Estimates, from a fitted model

Columns: ML-estimated transverse velocity [km/s]; ML-estimated Debye temperature [kelvins]; ML-estimated Youngs modulus [GPa]; ML-estimated bulk modulus B [GPa]; ML-estimated thermal conductivity λ [W/(cm K)]
Sr0.92Ba0.08Ca2Fe6As6: 2.39, 267, 84, 65, 0.0236
Cu3Pd2Se7: 1.65, 202, 45.2, 50, 0.0218
InAl7S12: 3.18, 371, 73, 54, 0.0160
Cu0.73Ag0.27InTe2: 1.75, 184, 48.1, 40, 0.0184
SrCoNiP2: 2.87, 324, 109, 80, 0.186
Eu0.8Nd0.2: 1.31, 121, 22.6, 13, 0.0258
Sr0.92Pt4Sb10.2Sn1.8: 1.93, 206, 87, 90, 0.0286
YCoSb: 2.67, 306, 136, 100, 0.0245
GdAl2.4Ge0.6: 3.03, 357, 126, 80, 0.163
BaMg(GeSe3)2: 1.82, 202, 42.0, 32, 0.0063
ZrFeSb: 2.77, 328, 160, 120, 0.092
HfPtSb: 1.86, 223, 131, 150, 0.0501
F2: 1.38, 157, 8.9, 4.0, 0.0233
Al4S3: 3.76, 443, 83, 55, 0.0326
BaY2Cu9: 2.07, 252, 81, 74, 0.233
Sn8P5: 2.42, 257, 88, 53, 0.203
SrCa2Cd4Ag4As6: 2.13, 217, 75, 57, 0.0092
Na3HO: 3.36, 441, 51, 31, 0.0324
LiBr0.9Cl0.1: 2.12, 267, 40.4, 27, 0.0127
Ti2GaC0.7N0.3: 4.54, 606, 270, 160, 0.274
B4Ta: 4.86, 697, 484, 280, 0.61
TiZnSb2Pt2: 2.17, 253, 123, 120, 0.0304
NaFe0.9Co0.1N: 3.07, 400, 88, 70, 0.084
Ba3Sr7Zn2As6P2: 2.37, 240, 61, 41, 0.0091
Cu2Ni: 2.54, 376, 159, 160, 1.84